Properties predicted by machine learning for materials that may not exist:

Task: estimate the ML-GW (G₀W₀@r²SCAN) result for triclinic Al<sub>2</sub>GeO<sub>5</sub> in P-1.
Answer: estimated E<sub>gap</sub> 7.46 eV

Q: What does ML-r²SCAN with HSE06 band edges give for V<sub>2</sub>AlC on a Si(111) substrate, with segregated Bi (remark: this method failed a lab check)?
A: The n-SBH is 0.29 eV.